Rough figures, taken from calculations and perturbed at random

compound	space group	case	functional	remark	result
o-hafnium(IV) oxide	#29	complex of tantalum on the hafnium site and silicon on the hafnium site (Ta_Hf–Si_Hf)	approximate HSE06	-	binding energy ((Si_Hf–Ta_Hf)^{-} from Si_Hf^{-} + Ta_Hf^{0}, positive = bound) 0.52 eV
wurtzite aluminium nitride	-	complex of an aluminum monovacancy and yttrium on the aluminum site (V_Al–Y_Al)	approximate HSE06	Y_Al–v_Al can rearrange into a lower defect	acceptor level (0/-) above Ev 1.14 eV
α-aluminum(III) oxide	-	complex of silicon on the aluminum site and nitrogen on the oxygen site (Si_Al–N_O)	approximate HSE06	N_O–Si_Al(+4) may not be converged	transition level (4+/3+) above Ev 0.31 eV
diamond cubic elemental silicon	-	complex of a gallium substitutional and a carbon substitutional (Ga_Si–C_Si)	approximate HSE06	-	binding energy ((C_Si–Ga_Si)^{-} from C_Si^{0} + Ga_Si^{-}, positive = bound) 0.52 eV
α-quartz silicon(IV) oxide	-	complex of the fluorine interstitial and carbon on the silicon site (F_i–C_Si)	approximate HSE06	some electrons of C_Si–F_i(-3) may be the host's own; C_Si–F_i(-3) may not be converged; C_Si–F_i can rearrange into a lower defect; some electrons of C_Si(-2) may be the host's own; the host may rearrange around C_Si(-2); F_i can rearrange into a lower defect	binding energy ((C_Si–F_i)^{3-} from C_Si^{2-} + F_i^{-}, positive = bound) -0.85 eV
4H-carborundum	-	complex of oxygen on the carbon site and nitrogen on the carbon site (O_C–N_C)	approximate HSE06	-	binding energy ((N_C–O_C)^{3+} from N_C^{+} + O_C^{2+}, positive = bound) -0.4 eV
wurtzite gallium mononitride	-	complex of a gallium monovacancy and iron on the gallium site (V_Ga–Fe_Ga)	approximate HSE06	-	binding energy ((Fe_Ga–V_Ga)^{0} from Fe_Ga^{0} + V_Ga^{0}, positive = bound) 0.39 eV